| formula | symmetry | system | method | remark | result |
|---|---|---|---|---|---|
| K2NaGaSb2 (101) surface | Ibam | - | ML-RPBE | - | ΔE_H (RPBE) 0.40 eV |
| Ba0.5Pb0.5HfO3/Sr0.5Pb0.5Hf0.75Sn0.25O3 on BiIn0.75Lu0.25O3(001) | - | - | an ML model of a dielectric-dependent hybrid + spin-orbit coupling | this method failed a lab check | valence band offset ΔE_v (positive if lower in Sr0.5Pb0.5Hf0.75Sn0.25O3) -0.12 eV |
| Re–Si(001) interface | - | - | ML-r²SCAN with HSE06 band edges | this method failed a lab check | n-type barrier height 0.52 eV |
| Ca4SiO5 | F222 | - | ML-PBEsol | - | shear modulus G 59 GPa |
| NaPrMo2O8 | I-4 | - | ML-HSE06 | 4f levels left out | estimated energy band gap 4.85 eV |
| Ge | P63/mmc | interstitial Au | ML-r²SCAN with HSE06 band edges | further charges may be stable | E(1+/0) - E_VBM 0.40 eV |
| monolayer InSe on Cd(0001) | - | - | ML-r²SCAN+rVV10 | - | unrelaxed separation energy per unit area 0.37 J/m^2 |
| ZrSn2 | P6222 | - | ML-r²SCAN | - | formation energy -0.44 eV/atom |
| Cu3Au(111) on YF3(001) (β-YF3 structure) | - | - | ML-r²SCAN+rVV10 with HSE06 band edges | - | n-type barrier height 4.62 eV |
| Na3Sc2I5O15 | F222 | - | ML-HSE06 | - | high-frequency dielectric constant 3.43 |
| amorphous Sb-Si (12 at.% Si, balance Sb) | - | - | ML-r²SCAN+rVV10 | a learned potential made the glass | Young's modulus (Y) 32.5 GPa |
| YCuSi | Pnma | Cu and Si on each other's sites, charge: 0 | ML-r²SCAN | - | defect formation energy E_form of a closely spaced antisite pair 1.29 eV |
| Al0.5Ga0.5As0.625P0.375/Cd0.25Zn0.75Se interface grown on GaAs(110) | - | - | ML-HSE06 + spin-orbit coupling | this method failed a lab check | valence band offset ΔE_v (positive if lower in Zn0.75Cd0.25Se) 0.50 eV |
| LiNiBi | P6_3/mmc | - | ML-r²SCAN+rVV10 | - | estimated energy band gap 0.00 eV |
| Mg25SnSe27 | Cm | - | ML-r²SCAN+rVV10 | - | estimated energy band gap 1.15 eV |
| N40H26K2O8 (100) surface | C2/c | from the bulk band edges | ML-HSE06 | - | ionization energy 6.65 eV |